Approximate values: calculated results with some random noise added.

Our approximate r2SCAN (Ansatz, on a learned potential's structure, coarse mesh) estimate of the energy of segregation per defect for a Σ5(210) grain boundary in Rh with P at interstitial site 1 and Si at interstitial site 2 is about -1.3 eV.
With exchange and correlation described by approximate HSE06, the E(solute at interface) − E(solute in bulk In0.5Ga0.5As) for Bi substituting for As at the In0.5Al0.5As/In0.5Ga0.5As(001) heterointerface (1.44×10¹⁴/cm²) is about -0.04 eV.
With exchange and correlation described by approximate r2SCAN, the energy of segregation from the silicon interior to the interface for interstitial lithium at the interface of germanium grown on (110)-oriented silicon (0.8×10¹⁴/cm²) is -0.11 eV.
Estimated conduction band offset of La2Zr2O7 with respect to SrTiO3 for pyrochlore La2Zr2O7(110)/cubic SrTiO3(110) (approximate r2SCAN+rVV10 with HSE06 band edges): 1.6 eV.
For a system consisting of the InAlAs (37.5% In)/InAlAs (87.5% In) heterojunction grown on InP(001), the approximate HSE06 + spin-orbit coupling valence band offset of In0.375Al0.625As with respect to In0.875Al0.125As is -0.4 eV.
The energy change on segregation from the bulk that approximate r2SCAN (Ansatz, unrelaxed) assigns to a-Ti0.50Si0.50/Si interface model 9 with Al_Si in plane 4 (site 4, 4 Si in the first shell) is -1.08 eV.
For the energy of segregation from the silicon interior to the interface of Sn substituting for Ge or Si at the Si0.5Ge0.5/Si(111) heterointerface (1.95×10¹⁴/cm²) (remark: the alloy is an ordered stand-in), approximate HSE06 yields about -0.1 eV.
Method: approximate r2SCAN; property: binding energy Eb ((Ga_Ge-Sn_Ge)⁻¹ formed from Ga_Ge⁻¹ + Sn_Ge⁰, > 0 is attractive); structure: Ga on Ge's site next to Sn on Ge's site in diamond-cubic Ge (Fd-3m); value: about -0.10 eV.
According to approximate r2SCAN, the migration barrier along [0 0 1] for Al migration by the interstitial mechanism in ZrSiO4 (I41/amd, zircon-type, charge +3) equals about 0.45 eV.
For orthorhombic ScAlN2(010) [wurtzite (10-10)] on a tetragonal K2PdCl4(111) substrate, the approximate r2SCAN+rVV10 work of separation (WoS) is 1.54 J/m^2.
The approximate HSE06 (+3/+5) defect level below the bottom of the conduction band for a defect pair of zirconium substituting for indium and nitrogen substituting for oxygen (Zr_In–N_O) in bixbyite In2O3 (remark: N_O–Zr_In(+5) may not be converged; N_O–Zr_In(+3) has rearranged away from the named sites) is 1.66 eV.
In the case of Zn migration by the interstitial mechanism in SiGe (F-43m, ordered zinc-blende, charge 0), the migration barrier in all three dimensions from approximate r2SCAN is 0.7 eV.
